Surrogate-model predictions

## TiAl₃(101) on top of AgInO₂(011̄2)
ML-r2SCAN+rVV10 results
remark: this method failed a lab check: work of separation
work of separation W_sep: 2.62 J m⁻²

## Na(110) coating on Ta-terminated tungsten carbide-structured TaN(101̄1)
ML-r2SCAN+rVV10 results
remark: this method has passed no lab check, and failed one on pairs that react
work of separation W_sep: 1.34 J m⁻²

## P-6m2 LiPd(10-11) on C2/c Ta2O5(100)
ML-r2SCAN+rVV10 results
remark: this method failed a lab check: work of separation
work of separation W_sep: 1.66 J m⁻²

## Mg(0001) on top of CoGe₂(110)
ML-r2SCAN+rVV10 results
work of separation W_sep: 1.92 J m⁻²

## P63/mmc Nb2AlC(0001) on P-421c Pd4Se(100)
ML-r2SCAN+rVV10 results
work of separation W_sep: 5.03 J m⁻²

## Nb₄AlC₃(0001) on top of Xe(111)
ML-r2SCAN+rVV10 results
remark: this method failed a lab check: work of separation
work of separation W_sep: 0.26 J m⁻²

## Bi(0001) on top of SrTiO₃(100)
ML-r2SCAN+rVV10 results
remark: this method failed a lab check: work of separation
work of separation W_sep: 0.42 J m⁻²

## Pmmn CuTe(001) on R-3m RbHoS2(10-11)
ML-r2SCAN+rVV10 results
remark: this method failed a lab check: work of separation
work of separation W_sep: 0.22 J m⁻²